Estimates, from a fitted model

Each compound, then its ML-estimated highest zone-center phonon frequency [cm⁻¹]
tantalum nickel oxide (Ta$_{2}$Ni$_{4}$O$_{9}$) = 809
KFeSiH2O5 = 2221
Yb(SbSe$_{2}$)$_{2}$ = 209
ZnSn$_{0.5}$Ge$_{0.5}$As$_{2}$ = 267
BS$_{0.9}$O$_{0.1}$ = 1198
LaGa3(AsO3)4 = 856
FeAs4 = 339
yttrium cesium silver chloride (YCs$_{2}$AgCl$_{6}$) = 295